Estimated by a model fitted to DFT

rutile-type RuO₂(100) deposited on cubic Yb(111) / ML-r2SCAN+rVV10 / work of interfacial separation: 4.13 J/m2
hexagonal Cd(101̄0) deposited on cubic AlAs(110) / ML-r2SCAN+rVV10 (remark: this method failed a lab check: work of separation) / work of interfacial separation: 0.91 J/m2
α-Co₂Si(001) deposited on orthorhombic Ag₃Sn(001) / ML-r2SCAN+rVV10 / work of interfacial separation: 2.36 J/m2
tetragonal AlInP₂(001) [zincblende (100)] deposited on cubic SrZrO₃(110) / ML-r2SCAN+rVV10 / work of interfacial separation: 0.78 J/m2
Fd-3m ScNi2(100) on I4/mmm Ba2ZnN2(001) / ML-r2SCAN+rVV10 (remark: this method failed a lab check: work of separation) / work of interfacial separation: 2.03 J/m2
hexagonal ZrNi₃(101̄1) deposited on wurtzite-kesterite Ag₂ZnSiS₄(010) / ML-r2SCAN+rVV10 (remark: this method failed a lab check: work of separation) / work of interfacial separation: 2.22 J/m2
hexagonal YCu₅(101̄0) deposited on orthorhombic ScSi(111) / ML-r2SCAN+rVV10 / work of interfacial separation: 2.6 J/m2
body-centered cubic W(111) deposited on monoclinic NiPS₃(001) / ML-r2SCAN+rVV10 (remark: this method failed a lab check: work of separation) / work of interfacial separation: 2.58 J/m2
RuAl(110)/N-ended Ta₂N(1̄21̄1) (ε-Fe2N type) interface / ML-r2SCAN+rVV10 (remark: this method has passed no lab check, and failed one on pairs that react) / work of separation (WoS): 3.98 J/m2
cubic InAs(111)A deposited on hexagonal CaAgAs(101̄0) / ML-r2SCAN+rVV10 / work of interfacial separation: 1.26 J/m2
B2 HoHg(110) deposited on monoclinic Pd₅B₂(100) / ML-r2SCAN+rVV10 / work of interfacial separation: 3.29 J/m2
cubic Cu₃Au(100) deposited on cubic RhSi(100) / ML-r2SCAN+rVV10 / work of interfacial separation: 3.14 J/m2
TaN(101̄0) (P6̄2m) deposited on hexagonal WSe₂(0001) / ML-r2SCAN+rVV10 (remark: this method failed a lab check: work of separation) / work of interfacial separation: 1.23 J/m2
body-centered tetragonal Pa(101) deposited on orthorhombic TiGe₂(111) / ML-r2SCAN+rVV10 / work of interfacial separation: 3.27 J/m2
tetragonal MoO₂(100) deposited on hexagonal WC(112̄0) / ML-r2SCAN+rVV10 / work of interfacial separation: 4.11 J/m2
tetragonal HfH₂(101) deposited on hexagonal ZnO(101̄0) / ML-r2SCAN+rVV10 (remark: this method failed a lab check: work of separation) / work of interfacial separation: 2.07 J/m2